Estimated by a model fitted to DFT

With ML-r2SCAN+rVV10, we obtain for body-centered tetragonal In(101) with a cubic Pd3Sn(111) overlayer a work of separation of 2.19 J/m2.
Calculations on zircon-type HfSiO4(110) with a cubic ZrRu(100) overlayer with ML-r2SCAN+rVV10 (remark: this method failed a lab check: work of separation) yield a work of separation of 2.03 J/m2.
Calculations on Fm-3m Li3Sb(110) on Immm Na2PtO2(001) with ML-r2SCAN+rVV10 yield a work of separation of 1.14 J/m2.
Calculations on cubic TiC(100) with a tetragonal Ni3P(100) overlayer with ML-r2SCAN+rVV10 yield a work of separation of 3.14 J/m2.